# Surrogate-model predictions for possibly hypothetical materials (not calculations)

Compound & Symmetry & Functional & Long-wavelength index of refraction \\
\hline
Tl3Br2F & Immm & ML-r2SCAN+rVV10 shifted to the HSE06 gap & 2.19 \\